Surrogate-model predictions

Fm-3m TbTe(100) on I-42m Cu2CdSiTe4(001) | surrogate r2SCAN+rVV10 (remark: this method failed a lab check: work of separation) | work of interfacial separation: 0.87 J m⁻²
NiAl(111) (Pm$\bar{3}$m) on top of Rh$_2$P(111) (Fm$\bar{3}$m) | surrogate r2SCAN+rVV10 | work of interfacial separation: 4.36 J m⁻²
NiGe(001) (Pnma) on top of NbAu$_2$(11$\bar{2}$0) (P6/mmm) | surrogate r2SCAN+rVV10 | work of interfacial separation: 2.98 J m⁻²
Ibam V6Si5(010) on P4/mmm FeNi(100) | surrogate r2SCAN+rVV10 | work of interfacial separation: 5.11 J m⁻²
HfTe$_2$(0001) (P$\bar{3}$m1) on top of MgCu$_2$(110) (Fd$\bar{3}$m) | surrogate r2SCAN+rVV10 | work of interfacial separation: 1.15 J m⁻²
P63/mmc Zr(0001) on Pm-3m HoTl(100) | surrogate r2SCAN+rVV10 | work of interfacial separation: 2.91 J m⁻²
P4/mmm SrNb4O6(001) on Fm-3m Pt(111) | surrogate r2SCAN+rVV10 | work of interfacial separation: 2.32 J m⁻²
Ag(110) (Fm$\bar{3}$m) on top of MoTe$_2$(001) (P2$_1$/m) | surrogate r2SCAN+rVV10 | work of interfacial separation: 0.93 J m⁻²